Neural-network predictions for real and hypothetical materials.

Formula & Space group & Method & N(E_F) including spin-orbit coupling [per eV per atom] \\
\hline
BaLa2SnBi2 & Pmc21, orthorhombic & ML-r2SCAN+rVV10 & 0.21 \\